Machine-learning estimates, not calculations

α-V2C (010) grown on monoclinic HfS3 (001) by estimated r2SCAN+rVV10 (remark: this method failed a lab check: work of separation) -> work of separation 2.01 J/m²
cubic SrTiO3 (100) grown on cubic Li3Sb (110) by estimated r2SCAN+rVV10 -> work of separation 1.37 J/m²
TiSi2 (001) [Cmcm] grown on cubic NbC (100) by estimated r2SCAN+rVV10 -> work of separation 1.99 J/m²
cubic Ca (111) grown on cubic SrF2 (111) by estimated r2SCAN+rVV10 (remark: this method failed a lab check: work of separation) -> work of separation 0.81 J/m²